- orthorhombic intermetallic MgZr2Ba2 [Cmmm]: ML-DFT-r2SCAN estimated band gap 0.0 eV